Throughout this document, values are a machine-learned model's estimates of what the named functional would produce, not calculations or measurements. Some random noise has been added.

Here the solute segregation energy (energy with the dopant at its preferred interface site less that with it in the semiconductor) for the tin-on-Si substitution at the Be (hcp)/Si(110) interface (remark: an idealized interface) is given by surrogate DFT-r2SCAN as -0.83 eV.
Next is one aluminum atom in an interstitial position at the HfGa3/Si(110) interface (remark: an idealized interface), where surrogate DFT-r2SCAN puts the segregation energy (best interface site versus semiconductor bulk, negative values favour pile-up) at about -2.0 eV.
Question: For zinc at a site normally held by Si at the Si(111) face beneath a layer of Ta5Si3 (relaxed from COD 1528331) (remark: an idealized interface), what is the segregation energy (dopant energy at the best interface site minus that inside the semiconductor) in surrogate DFT-r2SCAN? Answer: -2.0 eV.
Using surrogate DFT-r2SCAN, we find that the interface segregation energy for the Li/Si(111) heterointerface hosting fluorine at an interstitial site (remark: an idealized interface) is -4.83 eV.
Surrogate DFT-r2SCAN predicts the dopant segregation energy (positive if the dopant prefers the semiconductor interior to every interface site) for aluminum at an interstitial site at the Si(111) face beneath a layer of Mg2La (relaxed from COD 2206344) (remark: an idealized interface) to be -3.0 eV.
Within the surrogate DFT-r2SCAN approximation, the segregation energy for the Zn_Si substitutional defect at the buried interface of ZrGe-covered Si(111) (remark: an idealized interface) takes the value about -2.40 eV.
System: the Sn/Ge(001) heterointerface hosting the aluminum-on-Ge substitution (remark: an idealized interface); functional: surrogate DFT-r2SCAN; segregation energy (negative when the best interface site is more stable than a site inside the semiconductor): -0.42 eV.
The surrogate DFT-r2SCAN result for the segregation energy (final minus initial energy as the dopant leaves the semiconductor interior for the best interface site) of antimony occupying one Ge site at the HfN/Ge(110) interface (remark: an idealized interface) is -1.6 eV.
In surrogate DFT-r2SCAN, the segregation energy (negative when the best interface site is more stable than a site inside the semiconductor) associated with carbon on a host lattice site where Sr (fcc) meets Ge(001) (remark: an idealized interface) is about -0.3 eV.
Evaluating the minimum segregation energy (interface minus semiconductor interior, at the most favourable site) for substitutional aluminum on the Si site sitting between the VIr (relaxed from COD 2310206) film and the Si(001) surface (remark: an idealized interface) with surrogate DFT-r2SCAN gives -1.4 eV.
The surrogate DFT-r2SCAN functional places the interfacial segregation energy (energy at the preferred interface site, taking the semiconductor interior as zero) for the bismuth-on-Si substitution where CoSi2 meets Si(110) (remark: an idealized interface) at -0.9 eV.
The value we adopt for the surrogate DFT-r2SCAN segregation energy (best interface site versus semiconductor bulk, negative values favour pile-up) of an extra fluorine atom between lattice sites in the interfacial region of Gd5Si3/Si(111) (remark: an idealized interface) is about -3.6 eV.
